Hf₆Cu₁₅Ge₁₃Pt₁₆ in Fm3̄m; ML-r2SCAN+rVV10; G: 52 GPa
cadmium tin gold oxide (CdSnAu₂O₆) in R3; ML-r2SCAN+U; G: 39.7 GPa
Ca8MgCu3O12 in Pca21; ML-r2SCAN+U+rVV10; G: 72 GPa
Ca₂Cu₃SbO₆ in P6₃/mmc; ML-DFT-r2SCAN; G: 37.5 GPa